A fitted model's guesses for possibly hypothetical materials (not simulated directly):

We ran ML-r2SCAN meta-GGA on NaInS₂ in P31m and found that its high-frequency relative permittivity is 5.4.

We ran ML-r2SCAN meta-GGA on the Lu₂MgPtO₆(010) surface in P2₁/c and found that its ionization potential (IP) is 5.7 eV.

When trigonal MgCl₂(0001)/cubic C(111), coincidence cell 2 is calculated with ML-r²SCAN+rVV10 with HSE06 band edges, the valence-band edge of MgCl₂ above that of C is -1.7 eV.

We ran ML-r²SCAN+rVV10 on a dilute Bi dopant in Ca in R3̄m and found that its solution energy relative to the elemental solute is -2.0 eV.

We ran ML-r²SCAN+rVV10 on tetragonal Na₂HgO₂(001) covered by CsCl-type TbZn(110) (remark: this method failed a lab check) and found that its interfacial work of separation is 2.7 J m⁻².

We ran ML-r2SCAN meta-GGA on the Th₂AlPdRh₂(0001) surface in R3̄ and found that its E_surf is 1.4 J m⁻².

When non-crystalline Si-Al-Zr-O-N (cation ratio Si:Al:Zr = 78:12:10, N/(N+O) = 0.68) is calculated with ML-r²SCAN+rVV10 (remark: a learned potential made the glass), the dens. is 3.2 g/cm3.

We ran ML-r²SCAN+rVV10 with HSE06 band edges on tetragonal FePt(001) on a monoclinic SrNb₂O₆(010) substrate (remark: this method failed a lab check) and found that its φBn is 0.4 eV.

We ran ML-r²SCAN+rVV10 on tetragonal BaTiO₃(110) covered by cubic antiperovskite K₃AuO(110) (remark: this method failed a lab check) and found that its interfacial work of separation is 0.6 J m⁻².

We ran ML-HSE06 hybrid DFT on Cs₂AuBiSe₄ in P2/m and found that its predicted band-gap energy is 1.0 eV.

When Mn₃Co₄As in I4/mmm is calculated with ML-r2SCAN meta-GGA, the ωp is 2.9 eV.

We ran ML-HSE06 hybrid DFT on BaGe₄O₉ in P6̄c2 and found that its predicted band-gap energy is 5.0 eV.

When CaSiCl₃F₃ in R3m is calculated with ML-r2SCAN meta-GGA, the conduction-band effective mass is 0.6 m0.

We ran ML-r²SCAN+rVV10 on a bilayer of CoP₂S₆ (remark: this method failed a lab check) and found that its work of adhesion is 0.27 J m⁻².

When non-crystalline Nb–Sb–P–Se (37 at.% Nb, 11 at.% Sb, 26 at.% P and 26 at.% Se) is calculated with ML-r²SCAN with HSE06's shift (remark: a learned potential made the glass; this method failed a lab check), the predicted E_Tauc is 1.8 eV.

We ran ML-HSE06 hybrid DFT on O-site F (FO) in Y₃ScO₆ in Ia3̄ (remark: further charges may be stable) and found that its (+/0) CTL above the VBM is 4.8 eV.

We ran ML-r²SCAN+rVV10 with HSE06 band edges on P2/c ZnWO4(010) on R-3m NaLuS2(0001) and found that its valence-band edge of ZnWO₄ above that of NaLuS₂ is -3.5 eV.

When CsGeB₃O₇ in Pna2₁ is calculated with ML-r2SCAN meta-GGA, the high-frequency relative permittivity is 2.5.

We ran ML-r2SCAN meta-GGA on non-crystalline Al-Si-Ca-O-N (cation ratio Al:Si:Ca = 48:33:19, N/(N+O) = 0.5) (remark: a learned potential made the glass) and found that its static relative permittivity εr is 10.

When AlTe3Pb2O8 in Pma2 is calculated with ML-r2SCAN meta-GGA, the static dielectric constant κ is 21.

We ran ML-r2SCAN meta-GGA on a TlPt electrode on ZrO₂ (remark: a learned potential made the glass) and found that its unrelaxed work of separation is 0.4 J m⁻².

We ran ML-r2SCAN meta-GGA on the Nb₂RuB₂(100) surface in P4/mbm and found that its E_surf is 3.2 J m⁻².

We ran ML-r²SCAN+U and HSE06 on Sr3Co2O5Br2 in Imm2 and found that its high-frequency relative permittivity is 4.7.

When non-crystalline silicon strontium oxide (Sr/(Si+Sr) = 0.08) is calculated with an ML model of a learned potential, the dens. is 2.4 g/cm3.

When interstitial Cd in Li2CdP4O12 in Pnma (in the growth that favours it most) is calculated with ML-r²SCAN with HSE06 band edges (remark: further charges may be stable), the formation energy (EF = Eg/2) is 2.0 eV.

When Au(001) bonded to MgF₂(101) (rutile type) is calculated with ML-r²SCAN+rVV10 (remark: this method failed a lab check), the interfacial work of separation is 0.5 J m⁻².

When Na2ZrGa2Si3O12 in I-4 (at 300 K) is calculated with ML-r2SCAN meta-GGA, the κL (isotopically pure) is 3.2 W/mK.

We ran ML-r2SCAN meta-GGA on non-crystalline InAlSnNbOx (In:Al:Sn:Nb = 35:27:24:14) (remark: a learned potential made the glass) and found that its static relative permittivity εr is 15.

We ran ML-r²SCAN on a learned potential's paths on vacancy-mediated Sn self-diffusion in PrCd₂Sn in P4/mmm (path: the easiest) and found that its diffusion barrier is 1.3 eV.

When the V₅S₉(101̄0) surface in P6₃/mmc is calculated with ML-r2SCAN meta-GGA, the ΔE_H* (r2SCAN) is -0.8 eV.

We ran ML-r2SCAN meta-GGA on Al5RhTe3O18 in Cmm2 and found that its formation energy from the elements is -2.1 eV atom⁻¹.

We ran ML-r²SCAN+rVV10 on B₁₀Sb₃Te₆As₃ in Pmm2 (at 300 K) and found that its κL (isotopically pure) is 58 W/mK.